These calculated values have been blurred a little, so none is exact.

The approximate r2SCAN number for the conduction band offset (GaAs less Ge) of the interface of GaAs on Ge(110) is 0.1 eV.
Approximate HSE06 predicts the binding energy (positive if they attract) (between neutral defects) for the Hᵢ-V(Ge) associate in rutile germanium dioxide (P4₂/mnm, #136) (remark: the host may rearrange around v_Ge–H_i(0); v_Ge–H_i can rearrange into a lower defect; v_Ge(0) can rearrange into a lower defect; the host may rearrange around v_Ge(0); v_Ge can rearrange into a lower defect) to be 4.01 eV.
System: Fm-3m ThO2(111) on P4/nmm LaSF(001); functional: approximate r2SCAN+rVV10 with HSE06 band edges; valence offset (film less substrate): -1.16 eV.
The segregation energy at the deepest site obtained with approximate r2SCAN for Ga in Ni at 450 K is about -0.45 eV.
For N migration by the vacancy mechanism in HfO2 (Pca21, polar orthorhombic, on O's site, paired with a vacancy of O, charge +1), the approximate r2SCAN upper bound on the migration barrier (within the (0 1 0) plane) is about 1.5 eV.
The approximate r2SCAN lowest energy found relative to the nearest pair (charge +3, 5.67 Å apart) for As on Ga's site next to Si on Ga's site in zinc-blende GaAs (F-43m) is about -0.22 eV.
Method: approximate r2SCAN; property: migration barrier (in all three dimensions); structure: Pd migration by the vacancy mechanism in NiSi (Pnma, orthorhombic, on Ni's site, paired with a vacancy of Ni); value: 2.60 eV.
For the metastable transition level above valence band (+3/+2) for the S(O)-F(O) associate in monoclinic hafnium oxide (remark: a level of F_O–S_O may be missing), the approximate HSE06 value is 2.49 eV.
System: a tetragonal W₅Si₃(110)/hexagonal BN(0001) Schottky contact (remark: this method failed a lab check: a barrier's change between two metals on one substrate); functional: approximate r2SCAN+rVV10 with HSE06 band edges; hole barrier: 2.41 eV.
If approximate HSE06 is used for the F(O)-F(O) associate in c-indium oxide, the resulting binding energy (positive if they attract) (between neutral defects) is -0.1 eV.
Turning to the Se(Si)-S(Si) associate in silicon, the approximate r2SCAN transition level above valence band (+2/+1) amounts to 1.12 eV.
For the Fᵢ-Mg(Si) associate in low quartz (silica) (remark: Mg_Si–F_i can rearrange into a lower defect; F_i can rearrange into a lower defect), we find the approximate r2SCAN binding energy (positive if they attract) (Mg_Si(-1) + F_i(-1) → Mg_Si–F_i(-2)) to be -0.22 eV.
We consider diffusion of molybdenum-site indium via molybdenum vacancies in molybdenum, for which the approximate r2SCAN top of the highest hop in which the guest moves is about 0.94 eV.
Density functional theory with approximate r2SCAN puts the energy relative to the main interface site (in place of Si, in the third atomic layer of Si) for Pb in place of Ge or Si at the interface of Ge on Si(110) (1.59×10¹⁴ per cm²) at -0.05 eV.
The approximate HSE06 value of the binding energy (positive if they attract) (between neutral defects) for the Oᵢ-V(Si) associate in 4H-silicon carbide (remark: v_Si–O_i(0) can rearrange into a lower defect; v_Si–O_i can rearrange into a lower defect; v_Si can rearrange into a lower defect) is 3.61 eV.
Our approximate PBE0 estimate of the binding energy (positive if they attract) (Si_Hf(0) + O_i(+1) → Si_Hf–O_i(+1)) for the Oᵢ-Si(Hf) associate in baddeleyite-type hafnium oxide is 0.73 eV.
Within approximate HSE06 + SOC, the segregation energy from the bulk for B for Si in plane 4 (site 2, with 2 Ge and 2 Si as neighbours) at a contact of amorphous Ti0.62(Si,Ge)0.38 on Si0.5Ge0.5, sample 1 comes to about -0.42 eV.
The migration barrier (along [0 0 1]) that approximate r2SCAN assigns to Pt migration by the interstitial mechanism in Si2N2O (Cmc21, orthorhombic, charge 0) is about 0.87 eV.
